Surrogate-model predictions

According to surrogate r2SCAN+rVV10, a film of TiS2(0001) on TiO2(110) (P42/mnm) has a work of separation per unit area of 0.26 J/m^2. At the surrogate r2SCAN+rVV10 level, a film of Th(100) on GaAs(100) (remark: this method failed a lab check: work of separation) shows a work of separation per unit area of 2.92 J/m^2. At the surrogate r2SCAN+rVV10 level, a film of CoGe2(201) on ZnO(11-20) (remark: this method failed a lab check: work of separation) shows a work of separation per unit area of 1.21 J/m^2. At the surrogate r2SCAN+rVV10 level, a film of TiGa3(101) on LaNi2(110) shows a work of separation per unit area of 3.03 J/m^2. According to surrogate r2SCAN+rVV10, Fd-3m Ti2C(110) on I-43d Sc4C3(110) (remark: this method failed a lab check: work of separation) has a work of separation per unit area of 3.25 J/m^2. At the surrogate r2SCAN+rVV10 level, a film of Ge(110) on BiCuS2(001) shows a work of separation per unit area of 0.71 J/m^2. According to surrogate r2SCAN+rVV10, Pmn21 Cu2HgSiSe4(010) on Pc Ag2ZnSiS4(010) has a work of separation per unit area of 0.73 J/m^2. According to surrogate r2SCAN+rVV10, a film of NbO(110) on Pd(100) has a work of separation per unit area of 2.92 J/m^2. At the surrogate r2SCAN+rVV10 level, a film of NiAl(110) on ScRh3(100) shows a work of separation per unit area of 4.32 J/m^2. According to surrogate r2SCAN+rVV10, a film of Nb5Se4(100) on ZrTe2(0001) has a work of separation per unit area of 0.22 J/m^2. According to surrogate r2SCAN+rVV10, Rh(001) on YSi(010) (CrB structure) (remark: this method has passed no lab check, and failed one on pairs that react) has an interface separation energy of 3.67 J/m^2. At the surrogate r2SCAN+rVV10 level, SrMoO4(001) with a Mg(0001) overlayer (remark: this method failed a lab check: a work of adhesion's change between two substrates) shows an interface separation energy of 0.54 J/m^2. At the surrogate r2SCAN+rVV10 level, Fm-3m Co2FeAl(110) on P42/n Zr3Si(110) shows a work of separation per unit area of 3.74 J/m^2. At the surrogate r2SCAN+rVV10 level, ZnO(10−10) with a La(111) overlayer (remark: this method failed a lab check: a work of adhesion's change between two substrates) shows an interface separation energy of 2.13 J/m^2. At the surrogate r2SCAN+rVV10 level, a film of Si(110) on Bi2Te2Se(0001) shows a work of separation per unit area of 0.46 J/m^2. At the surrogate r2SCAN+rVV10 level, Pa-3 RuTe2(100) on Fm-3m KCl(110) shows a work of separation per unit area of 0.23 J/m^2. According to surrogate r2SCAN+rVV10, a film of Ag2O3(010) on CaO2(001) has a work of separation per unit area of 1.33 J/m^2. According to surrogate r2SCAN+rVV10, a film of Sc3InN(100) on ScSb(100) has a work of separation per unit area of 1.63 J/m^2. At the surrogate r2SCAN+rVV10 level, a film of δ-NbN(100) on Rb2S(110) (remark: this method failed a lab check: work of separation) shows a work of separation per unit area of 0.66 J/m^2. At the surrogate r2SCAN+rVV10 level, a film of Ti6Ge5(110) on V(100) shows a work of separation per unit area of 4.33 J/m^2. At the surrogate r2SCAN+rVV10 level, Pm-3m TiTc(110) on I4/mmm Hf3Te2(001) shows a work of separation per unit area of 1.59 J/m^2. According to surrogate r2SCAN+rVV10, a film of SmRh(110) on LaSn3(100) has a work of separation per unit area of 2.16 J/m^2. At the surrogate r2SCAN+rVV10 level, TiAl-terminated Ti3AlN(001) with an Ir(111) overlayer (remark: this method has passed no lab check, and failed one on pairs that react) shows an interface separation energy of 5.02 J/m^2. At the surrogate r2SCAN+rVV10 level, a film of CuSe2(101) on V2B3(010) shows a work of separation per unit area of 3.65 J/m^2.